According to an ML model of a dielectric-dependent hybrid with spin–orbit coupling, β-(Al₀.₆₂₅Ga₀.₃₇₅)₂O₃/β-(Al₀.₇₅In₀.₂₅)₂O₃ grown on β-Al₀.₂₅Ga₁.₇₅O₃(010) (remark: this method failed a lab check) has a hole barrier from the first layer into the second of 0.18 eV.
At the ML model of a dielectric-dependent hybrid with spin–orbit coupling level, LaGa₀.₂₅Y₀.₇₅O₃/NaTa₀.₅Sb₀.₅O₃ grown on SrTiO₃(001) (remark: this method failed a lab check) shows a hole barrier from the first layer into the second of 0.63 eV.